Surrogate-model predictions

When Ti-terminated 312 MAX-structured titanium aluminum carbide 312 (0001) with a Cu3Au (111) overlayer is calculated with ML-r2SCAN+rVV10 (remark: this method has passed no lab check, and failed one on pairs that react), the W_sep is 4.02 J/m².

We ran ML-r2SCAN+rVV10 on a tetragonal yttrium phosphate (110)/rocksaline MgMoN2 (0001) stack and found that its W_sep is 0.99 J/m².

When Fm-3m Pd(111) on Pnma AlO2H(100) is calculated with ML-r2SCAN+rVV10 (remark: this method failed a lab check: work of separation), the W_sep is 0.58 J/m².

When a PbFCl-type barium hydride chloride (101)/cubic cadmium selenide (100) stack is calculated with ML-r2SCAN+rVV10, the W_sep is 0.63 J/m².

We ran ML-r2SCAN+rVV10 on a hexagonal cobalt (0001)/tetragonal barium tritelluride (101) stack (remark: this method failed a lab check: work of separation) and found that its W_sep is 1.75 J/m².

When P4/mmm NbIr(100) on C2/m Sc2Si2O7(110) is calculated with ML-r2SCAN+rVV10 (remark: this method failed a lab check: work of separation), the W_sep is 1.59 J/m².

When a fcc rhodium (111)/rhombohedral thallium bismuth telluride (0001) stack is calculated with ML-r2SCAN+rVV10 (remark: this method failed a lab check: work of separation), the W_sep is 1 J/m².

We ran ML-r2SCAN+rVV10 on I4/mcm Ta2Ni(110) on Pnma Ni2Si(100) and found that its W_sep is 5.07 J/m².